Output of a DFT surrogate for known or invented materials (not first-principles results)

According to ML-r²SCAN with HSE06 band edges, WIr3 on 4H-SiC(0001) (remark: this method failed a lab check) has an electron injection barrier of 2.0 eV.
According to ML-r²SCAN with HSE06 band edges, the Ti2Ga/ZnO(10-10) contact (remark: this method failed a lab check) has an electron injection barrier of -0.3 eV.
According to ML-r²SCAN with HSE06 band edges, the Ta2Co/AlAs(001) contact (remark: this method failed a lab check) has an electron injection barrier of 0.9 eV.
At the ML-r²SCAN with HSE06 band edges level, the SnP3/Si(100) contact, with Al segregated at the interface (remark: this method failed a lab check) shows an electron injection barrier of 0.3 eV.
At the ML-r²SCAN with HSE06 band edges level, Ni3B on 6H-SiC(000-1) (remark: this method failed a lab check) shows an electron injection barrier of 1.1 eV.
According to ML-r²SCAN with HSE06 band edges, ScPt on SiGe(110) (remark: this method failed a lab check) has an electron injection barrier of 0.6 eV.
According to ML-r²SCAN with HSE06 band edges, TaNi2 on AlN(10-10) (remark: this method failed a lab check) has an electron injection barrier of 2.8 eV.
According to ML-r²SCAN with HSE06 band edges, the YC2/F-terminated diamond(100) contact (remark: this method failed a lab check) has an electron injection barrier of 0.7 eV.
At the ML-r²SCAN with HSE06 band edges level, the ScZn12/Si(100) contact (remark: this method failed a lab check) shows an electron injection barrier of 0.3 eV.
At the ML-r²SCAN with HSE06 band edges level, CuZn on ZnO(10-10) (remark: this method failed a lab check) shows an electron injection barrier of 0.1 eV.
According to ML-r²SCAN with HSE06 band edges, the ZrMo2/Ga2AsSb(001) contact (remark: this method failed a lab check) has an electron injection barrier of 0.0 eV.
According to ML-r²SCAN with HSE06 band edges, the HfZn2/AlGaN2(10-10) contact (remark: this method failed a lab check) has an electron injection barrier of 1.4 eV.